Output of a DFT surrogate for real and hypothetical materials.

We ran ML-r2SCAN on Sr6Sn5 in Ibam, orthorhombic and found that its bulk resistivity × electron mean free path is 84 ×10⁻¹⁶ Ω m².